{"formula": "Cu2CdSiSe2S2", "sg": "C2", "case": "Cd-site In (InCd), in the growth that favours it most", "xc": "ML-r2SCAN with HSE06 band edges", "remark": "further charges may be stable", "formation energy in the -1 charge state with the Fermi level at the valence band maximum [eV]": 2.93}
{"formula": "Ag2ZnSiS4", "sg": "Pmn21", "case": "Zn vacancy, in the growth that favours it most", "xc": "ML-r2SCAN with HSE06 band edges", "remark": "further charges may be stable", "formation energy in the -1 charge state with the Fermi level at the valence band maximum [eV]": 1.80}
{"formula": "Cu2CdGeTe2Se2", "sg": "Fmm2", "case": "Ge-site Sb (SbGe), in the growth that favours it most", "xc": "ML-r2SCAN+rVV10 with HSE06 band edges", "remark": "further charges may be stable", "formation energy in the -1 charge state with the Fermi level at the valence band maximum [eV]": 1.87}
{"formula": "Tm2Zr2As4S15", "sg": "P21/m", "case": "S-site Cl (ClS), in the growth that favours it most", "xc": "ML-r2SCAN with HSE06 band edges", "remark": "further charges may be stable", "formation energy in the -1 charge state with the Fermi level at the valence band maximum [eV]": 2.45}
{"formula": "Y3Ga5O12 (yttrium gallium garnet)", "sg": "Ia-3d", "case": "interstitial H (H_i), in the growth that favours it most", "xc": "ML-r2SCAN with HSE06 band edges", "remark": "further charges may be stable", "formation energy in the -1 charge state with the Fermi level at the valence band maximum [eV]": 6.91}
{"formula": "InAlS3", "sg": "Cmc21", "case": "V on In's site, in the growth that favours it most", "xc": "ML-r2SCAN+rVV10 with HSE06 band edges", "remark": "further charges may be stable", "formation energy in the -1 charge state with the Fermi level at the valence band maximum [eV]": 2.75}
{"formula": "wurtz-stannite Ag2CdGeS4", "case": "Ge-site Al (AlGe), in the growth that favours it most", "xc": "ML-r2SCAN with HSE06 band edges", "remark": "further charges may be stable", "formation energy in the -1 charge state with the Fermi level at the valence band maximum [eV]": 1.17}
{"formula": "LaMoN3", "sg": "C2/c", "case": "N-site C (CN), in the growth that favours it most", "xc": "ML-r2SCAN with HSE06 band edges", "remark": "further charges may be stable", "formation energy in the -1 charge state with the Fermi level at the valence band maximum [eV]": 3.72}
{"formula": "ordered CuIn0.5Al0.5S2", "sg": "I-4", "case": "In-site Ni (NiIn), in the growth that favours it most", "xc": "ML-r2SCAN with HSE06 band edges", "remark": "further charges may be stable", "formation energy in the -1 charge state with the Fermi level at the valence band maximum [eV]": 1.33}
{"formula": "MgAs4", "sg": "P41212", "case": "interstitial H (H_i), in the growth that favours it most", "xc": "ML-r2SCAN with HSE06 band edges", "remark": "further charges may be stable", "formation energy in the -1 charge state with the Fermi level at the valence band maximum [eV]": 2.86}
{"formula": "SrPbGeO4", "sg": "P212121", "case": "O-site N (NO), in the growth that favours it most", "xc": "ML-r2SCAN with HSE06 band edges", "remark": "further charges may be stable", "formation energy in the -1 charge state with the Fermi level at the valence band maximum [eV]": 4.73}
{"formula": "Ag2CdGeTeS3", "sg": "Cm", "case": "Te-site F (FTe), in the growth that favours it most", "xc": "ML-r2SCAN+rVV10 with HSE06 band edges", "remark": "further charges may be stable", "formation energy in the -1 charge state with the Fermi level at the valence band maximum [eV]": 2.10}
{"formula": "Sr2MgN2", "sg": "I4/mmm", "case": "interstitial N (N_i), in the growth that favours it most", "xc": "ML-r2SCAN with HSE06 band edges", "remark": "further charges may be stable", "formation energy in the -1 charge state with the Fermi level at the valence band maximum [eV]": 3.57}
{"formula": "ordered Ga0.875Al0.125As", "sg": "F-43m", "case": "As-site Se (SeAs), in the growth that favours it most", "xc": "ML-r2SCAN with HSE06 band edges", "remark": "further charges may be stable", "formation energy in the -1 charge state with the Fermi level at the valence band maximum [eV]": 3.28}
{"formula": "H2CdSnSe2S2", "sg": "Fmm2", "case": "Sn-site Al (AlSn), in the growth that favours it most", "xc": "ML-r2SCAN+rVV10 with HSE06 band edges", "remark": "further charges may be stable", "formation energy in the -1 charge state with the Fermi level at the valence band maximum [eV]": 1.57}
{"formula": "cation-ordered rock-salt lithium orthoniobate", "case": "O-site Cl (ClO), in the growth that favours it most", "xc": "ML-r2SCAN with HSE06 band edges", "remark": "further charges may be stable", "formation energy in the -1 charge state with the Fermi level at the valence band maximum [eV]": 7.63}